Properties predicted by machine learning for known or invented materials (not simulated directly).

Crystal & Method & Remark & Result \\
\hline
interface of In0.5625Ga0.4375As0.5P0.5 with InAs, (001) orientation, at the in-plane lattice constant of InP & ML-HSE06 + SOC & this method failed a lab check & ΔEc (InAs relative to In0.5625Ga0.4375As0.5P0.5) -0.39 eV \\
interface of In0.5Ga0.5As with Al0.625Ga0.375As0.8125Sb0.1875, (001) orientation, at the in-plane lattice constant of GaAs & ML-HSE06 + SOC & this method failed a lab check & ΔEc (Al0.625Ga0.375As0.8125Sb0.1875 relative to In0.5Ga0.5As) 0.62 eV \\
interface of In0.1875Al0.125Ga0.6875As with Ge, (001) orientation, at the in-plane lattice constant of Si0.25Ge0.75 & ML-HSE06 + SOC & this method failed a lab check & ΔEc (Ge relative to In0.1875Al0.125Ga0.6875As) 0.09 eV \\
interface of GaAs with Al0.8125Ga0.1875As0.8125P0.1875, (001) orientation, at the in-plane lattice constant of Al0.5625Ga0.4375P & ML-HSE06 + SOC & this method failed a lab check & ΔEc (Al0.8125Ga0.1875As0.8125P0.1875 relative to GaAs) -0.35 eV \\
interface of In0.25Ga0.75Sb with Al0.0625Ga0.9375Sb, (001) orientation, at the in-plane lattice constant of InAs0.8125Sb0.1875 & ML-HSE06 + SOC & this method failed a lab check & ΔEc (Al0.0625Ga0.9375Sb relative to In0.25Ga0.75Sb) 0.11 eV \\
interface of In0.5Al0.5As0.8125Sb0.1875 with In0.1875Al0.6875Ga0.125As, (001) orientation, at the in-plane lattice constant of InP & ML-HSE06 + SOC & this method failed a lab check & ΔEc (In0.1875Al0.6875Ga0.125As relative to In0.5Al0.5As0.8125Sb0.1875) 0.25 eV \\
interface of Al0.8125Ga0.1875As0.125Sb0.875 with In0.1875Al0.75Ga0.0625As0.8125Sb0.1875, (110) orientation, at the in-plane lattice constant of InAs & ML-HSE06 + SOC & this method failed a lab check & ΔEc (In0.1875Al0.75Ga0.0625As0.8125Sb0.1875 relative to Al0.8125Ga0.1875As0.125Sb0.875) -0.58 eV \\
interface of InP0.5625Sb0.4375 with Al0.0625Ga0.9375Sb, (110) orientation, at the in-plane lattice constant of In0.125Al0.875Sb & ML-HSE06 + SOC & this method failed a lab check & ΔEc (Al0.0625Ga0.9375Sb relative to InP0.5625Sb0.4375) 0.36 eV \\
interface of MgSe with CdS0.5625Se0.4375, (110) orientation, at the in-plane lattice constant of InP & ML-HSE06 + SOC & this method failed a lab check & ΔEc (CdS0.5625Se0.4375 relative to MgSe) -1.24 eV \\
interface of Al0.1875Ga0.8125P with In0.0625Al0.875Ga0.0625P, (001) orientation, at the in-plane lattice constant of GaAs & ML-HSE06 + SOC & this method failed a lab check & ΔEc (In0.0625Al0.875Ga0.0625P relative to Al0.1875Ga0.8125P) -0.22 eV \\
interface of Hg0.25Mg0.75S0.375Se0.3125Te0.3125 with In0.1875Ga0.8125Sb, (001) orientation, at the in-plane lattice constant of Al0.1875Ga0.8125Sb & ML-HSE06 + SOC & this method failed a lab check & ΔEc (In0.1875Ga0.8125Sb relative to Hg0.25Mg0.75S0.375Se0.3125Te0.3125) 0.07 eV \\
interface of Al0.5625Ga0.4375Sb with In0.4375Al0.5625As0.5Sb0.5, (001) orientation, at the in-plane lattice constant of In0.35Ga0.65As & ML-HSE06 + SOC & this method failed a lab check & ΔEc (In0.4375Al0.5625As0.5Sb0.5 relative to Al0.5625Ga0.4375Sb) -0.01 eV \\
interface of In0.625Ga0.375As with Al0.25Ga0.75As0.375P0.625, (001) orientation, at the in-plane lattice constant of InP & ML-HSE06 + SOC & this method failed a lab check & ΔEc (Al0.25Ga0.75As0.375P0.625 relative to In0.625Ga0.375As) 0.59 eV \\
interface of In0.375Al0.4375Ga0.1875Sb with AlSb, (001) orientation, at the in-plane lattice constant of GaSb & ML-HSE06 + SOC & this method failed a lab check & ΔEc (AlSb relative to In0.375Al0.4375Ga0.1875Sb) 0.12 eV \\
interface of GaP0.375Sb0.625 with In0.375Ga0.625As, (001) orientation, at the in-plane lattice constant of InP & ML-HSE06 + SOC & this method failed a lab check & ΔEc (In0.375Ga0.625As relative to GaP0.375Sb0.625) -0.68 eV \\
InSb/In0.625Al0.375As0.8125Sb0.1875 on InSb(110) & ML-HSE06 + SOC & this method failed a lab check & ΔEc (In0.625Al0.375As0.8125Sb0.1875 relative to InSb) -0.57 eV \\
interface of In0.125Al0.875P with In0.125Al0.1875Ga0.6875As, (001) orientation, at the in-plane lattice constant of Si & ML-HSE06 + SOC & this method failed a lab check & ΔEc (In0.125Al0.1875Ga0.6875As relative to In0.125Al0.875P) 0.31 eV \\
interface of AlAs with In0.5625Al0.4375P, (110) orientation, at the in-plane lattice constant of GaSb & ML-HSE06 + SOC & this method failed a lab check & ΔEc (In0.5625Al0.4375P relative to AlAs) -0.13 eV \\
interface of In0.9375Ga0.0625As with Hg0.125Mg0.875Se, (001) orientation, at the in-plane lattice constant of AlAs0.375Sb0.625 & ML-HSE06 + SOC & this method failed a lab check & ΔEc (Hg0.125Mg0.875Se relative to In0.9375Ga0.0625As) 0.88 eV \\
interface of Zn0.6875Mg0.3125S0.125Se0.875 with In0.5Al0.5As, (001) orientation, at the in-plane lattice constant of AlAs0.875P0.125 & ML-HSE06 + SOC & this method failed a lab check & ΔEc (In0.5Al0.5As relative to Zn0.6875Mg0.3125S0.125Se0.875) -0.03 eV \\
interface of In0.4375Ga0.5625Sb with In0.375Al0.625As0.5Sb0.5, (001) orientation, at the in-plane lattice constant of InP & ML-HSE06 + SOC & this method failed a lab check & ΔEc (In0.375Al0.625As0.5Sb0.5 relative to In0.4375Ga0.5625Sb) 0.28 eV \\
interface of GaAs with Hg0.125Zn0.875Se0.3125Te0.6875, (001) orientation, at the in-plane lattice constant of GaAs & ML-HSE06 + SOC & this method failed a lab check & ΔEc (Hg0.125Zn0.875Se0.3125Te0.6875 relative to GaAs) 0.33 eV \\
interface of Si0.34375Ge0.65625 with Si0.78125Ge0.21875, (001) orientation, at the in-plane lattice constant of Ge & ML-HSE06 + SOC & this method failed a lab check & ΔEc (Si0.78125Ge0.21875 relative to Si0.34375Ge0.65625) -0.42 eV \\
interface of InAs with In0.8125Al0.1875As, (110) orientation, at the in-plane lattice constant of In0.8125Al0.1875As & ML-HSE06 + SOC & this method failed a lab check & ΔEc (In0.8125Al0.1875As relative to InAs) 0.21 eV \\
interface of Zn0.25Mg0.75S0.4375Te0.5625 with GaSb, (001) orientation, at the in-plane lattice constant of ZnTe & ML-HSE06 + SOC & this method failed a lab check & ΔEc (GaSb relative to Zn0.25Mg0.75S0.4375Te0.5625) -0.37 eV \\
interface of Ge with MgS0.5625Se0.4375, (110) orientation, at the in-plane lattice constant of GaAs & ML-HSE06 + SOC & this method failed a lab check & ΔEc (MgS0.5625Se0.4375 relative to Ge) 0.42 eV \\
interface of Al0.875Ga0.125N with In0.1875Al0.5Ga0.3125N, (0001) orientation, at the in-plane lattice constant of Al0.4375Ga0.5625N & ML-HSE06 + SOC & this method failed a lab check & ΔEc (In0.1875Al0.5Ga0.3125N relative to Al0.875Ga0.125N) -1.18 eV \\
interface of In0.375Ga0.625As with In0.0625Al0.4375Ga0.5As0.5Sb0.5, (001) orientation, at the in-plane lattice constant of GaSb & ML-HSE06 + SOC & this method failed a lab check & ΔEc (In0.0625Al0.4375Ga0.5As0.5Sb0.5 relative to In0.375Ga0.625As) 0.81 eV \\
Hg0.5Zn0.5Se/Ge on GaP(110) & ML-HSE06 + SOC & this method failed a lab check & ΔEc (Ge relative to Hg0.5Zn0.5Se) 0.50 eV \\
interface of In0.5Ga0.5P with Al0.5Ga0.5As0.4375Sb0.5625, (001) orientation, at the in-plane lattice constant of InP & ML-HSE06 + SOC & this method failed a lab check & ΔEc (Al0.5Ga0.5As0.4375Sb0.5625 relative to In0.5Ga0.5P) 0.53 eV \\
interface of GaSb with In0.8125Al0.1875As0.6875Sb0.3125, (001) orientation, at the in-plane lattice constant of InP & ML-HSE06 + SOC & this method failed a lab check & ΔEc (In0.8125Al0.1875As0.6875Sb0.3125 relative to GaSb) -0.68 eV \\
interface of Ge with Hg0.3125Mg0.6875S, (110) orientation, at the in-plane lattice constant of ZnSe & ML-HSE06 + SOC & this method failed a lab check & ΔEc (Hg0.3125Mg0.6875S relative to Ge) -0.23 eV \\